| formula | symmetry | method | energy of formation [eV/atom] |
|---|---|---|---|
| Bi3GaZnO7 | Cmcm | ML-r2SCAN | -1.43 |